Hf2Ir3In2 [R-3m] | ML-r2SCAN meta-GGA | Young's modulus 175 GPa
orthorhombic CuCa3Sb2O9 [Cmc21, orthorhombic] | ML-r2SCAN meta-GGA | Young's modulus 174 GPa
CoPd9Tl2As2 [Cmm2] | ML-GGA-PBEsol | Young's modulus 113 GPa
tetragonal FeOsW2 [P4/nmm, tetragonal] | ML-r2SCAN meta-GGA | Young's modulus 340 GPa
monoclinic Bi2Tl3BO9 [P21, monoclinic] | ML-r2SCAN meta-GGA | Young's modulus 73 GPa
trigonal Zr2N2S [P-3m1, trigonal] | ML-r2SCAN meta-GGA | Young's modulus 219 GPa
tetragonal MgCo3Nd3 [P42, tetragonal] | ML-GGA-PBEsol | Young's modulus 63 GPa
tetragonal Pd3YSc4 [P4/mmm, tetragonal] | ML-r2SCAN meta-GGA | Young's modulus 86 GPa